film of Fd-3m Si(100) on R-3m Ca2Pt3O8(0001) by ML-r²SCAN+rVV10 with HSE06 band edges -> VBO (Si relative to Ca2Pt3O8) 1.18 eV
Ag3InAl2Se6 (I-4) by ML-r²SCAN and r²SCAN+rVV10 -> clamped-ion dielectric permittivity ε(∞) 6.67
Ho2AgAuSe2S2 (Pnma) by ML-DFT (r2SCAN) -> conduction-band effective mass 0.55 m_0
glassy Si0.68Y0.32O1.84 by ML-DFT (r2SCAN) (remark: a learned potential made the glass) -> predicted energy gap including band tails 4.73 eV